Estimated by a model fitted to DFT

{"formula": "cubic diamond (carbon)", "case": "S–Li complex (S_{C}–Li_{i})", "xc": "surrogate hybrid DFT (HSE06)", "remark": "shallow levels aren't counted", "transition level above valence band (+1/0) [eV]": 3.59}
{"formula": "zinc-blende InP", "sg": "F-43m", "case": "Ag on In's site next to Si on In's site", "xc": "surrogate hybrid DFT (HSE06)", "remark": "shallow levels aren't counted", "transition level above valence band (+1/0) [eV]": 0.04}
{"formula": "rhombohedral lanthanum aluminate", "case": "Ti–N complex (Ti_{Al}–N_{i})", "xc": "surrogate hybrid DFT (HSE06)", "remark": "shallow levels aren't counted", "transition level above valence band (+4/+3) [eV]": 0.49}
{"formula": "InGaZnO4", "sg": "P2/m", "case": "Mn on In's site next to Sc on Zn's site, an ordered alloy", "xc": "surrogate hybrid DFT (HSE06)", "remark": "shallow levels aren't counted", "transition level above valence band (+2/+1) [eV]": 0.57}
{"formula": "cubic scandium oxide", "sg": "Ia-3", "case": "La–Fe complex (La_{Sc}–Fe_{i})", "xc": "ML-estimated hybrid DFT (HSE06)", "remark": "shallow levels aren't counted", "transition level above valence band (+2/+1) [eV]": 2.5}
{"formula": "polar orthorhombic hafnium oxide", "sg": "Pca21", "case": "Al–Cu complex (Al_{Hf}–Cu_{i})", "xc": "ML-predicted hybrid DFT (HSE06)", "remark": "shallow levels aren't counted", "transition level above valence band (-2/-4) [eV]": 6.03}
{"formula": "alpha-quartz silica", "case": "Ga–Te complex (Ga_{Si}–Te_{O})", "xc": "ML-estimated hybrid DFT (HSE06)", "remark": "shallow levels aren't counted", "transition level above valence band (0/-1) [eV]": 3.54}
{"formula": "silicon", "case": "Ag–S complex (Ag_{Si}–S_{Si})", "xc": "ML-predicted hybrid DFT (HSE06)", "remark": "shallow levels aren't counted", "transition level above valence band (+1/0) [eV]": 0.41}
{"formula": "rutile TiO2", "sg": "P42/mnm", "case": "F on O's site next to K on Ti's site", "xc": "ML-estimated hybrid DFT (HSE06)", "remark": "shallow levels aren't counted", "transition level above valence band (+1/0) [eV]": 0.6}
{"formula": "monoclinic zirconia", "case": "Na–Sc complex (Na_{Zr}–Sc_{Zr})", "xc": "estimated hybrid DFT (HSE06)", "remark": "shallow levels aren't counted", "transition level above valence band (-1/-2) [eV]": 1.22}
{"formula": "HfZrO4", "sg": "Pc", "case": "Ge on Zr's site next to La on Hf's site, an ordered alloy", "xc": "ML-hybrid DFT (HSE06)", "remark": "shallow levels aren't counted", "transition level above valence band (-1/-3) [eV]": 4.4}
{"formula": "4H-silicon carbide", "sg": "P63mc", "case": "Co–Cu complex (Co_{i}–Cu_{i})", "xc": "surrogate hybrid DFT (HSE06)", "remark": "shallow levels aren't counted", "transition level above valence band (+1/0) [eV]": 2.08}
{"formula": "gallium nitride", "case": "K–Mn complex (K_{i}–Mn_{i})", "xc": "ML-estimated hybrid DFT (HSE06)", "remark": "shallow levels aren't counted", "transition level above valence band (+3/+2) [eV]": 1.1}
{"formula": "sapphire (alumina)", "case": "Sn–Cu complex (Sn_{Al}–Cu_{i})", "xc": "ML-estimated hybrid DFT (HSE06)", "remark": "shallow levels aren't counted", "transition level above valence band (0/-2) [eV]": 7.39}
{"formula": "wurtzite ZnO", "sg": "P63mc", "case": "Si on Zn's site next to interstitial vanadium (V, which isn't a vacancy)", "xc": "ML-estimated hybrid DFT (HSE06)", "remark": "shallow levels aren't counted", "transition level above valence band (+3/+1) [eV]": 2.2}
{"formula": "cubic zinc sulfide", "case": "As–F complex (As_{S}–F_{i})", "xc": "ML-estimated hybrid DFT (HSE06)", "remark": "shallow levels aren't counted", "transition level above valence band (0/-1) [eV]": 1.42}
{"formula": "wurtzite beryllium oxide", "case": "C–S complex (C_{O}–S_{O})", "xc": "ML-predicted hybrid DFT (HSE06)", "remark": "shallow levels aren't counted", "transition level above valence band (0/-1) [eV]": 4.69}
{"formula": "gallium arsenide", "case": "C–Ga complex (C_{As}–Ga_{As})", "xc": "ML-predicted hybrid DFT (HSE06)", "remark": "shallow levels aren't counted", "transition level above valence band (-2/-3) [eV]": 1.07}
{"formula": "sinoite (disilicon dinitride oxide)", "case": "As–Sn complex (As_{Si}–Sn_{Si})", "xc": "surrogate hybrid DFT (HSE06)", "remark": "shallow levels aren't counted", "transition level above valence band (+1/-1) [eV]": 3.7}
{"formula": "h-boron nitride", "case": "Mg–W complex (Mg_{B}–W_{B})", "xc": "ML-predicted hybrid DFT (HSE06)", "remark": "shallow levels aren't counted", "transition level above valence band (+2/+1) [eV]": 1.73}
{"formula": "beta-Si3N4", "sg": "P63/m", "case": "In on Si's site next to Si on N's site", "xc": "estimated hybrid DFT (HSE06)", "remark": "shallow levels aren't counted", "transition level above valence band (+4/+3) [eV]": 0.51}
{"formula": "zinc-blende SiGe", "sg": "F-43m", "case": "As on Si's site next to Br on Si's site, an ordered alloy", "xc": "ML-predicted hybrid DFT (HSE06)", "remark": "shallow levels aren't counted", "transition level above valence band (+2/+1) [eV]": 0.55}
{"formula": "aluminum nitride", "case": "Mn–W complex (Mn_{Al}–W_{Al})", "xc": "surrogate hybrid DFT (HSE06)", "remark": "shallow levels aren't counted", "transition level above valence band (+2/+1) [eV]": 1.87}
{"formula": "germanium", "case": "N–Sr complex (N_{Ge}–Sr_{Ge})", "xc": "surrogate hybrid DFT (HSE06)", "remark": "shallow levels aren't counted", "transition level above valence band (+1/0) [eV]": 0.09}